Surrogate-model predictions for possibly hypothetical materials:

Task: estimate the ML-r2SCAN result for BaP2N4 in Cc.
Answer: estimated ∂E$_g$/∂(ln V) -2.40 eV

Q: What does ML-r2SCAN give for orthorhombic Hf$_2$N$_2$Te in Immm, No. 71?
A: The estimated ∂E$_g$/∂(ln V) is -1.08 eV.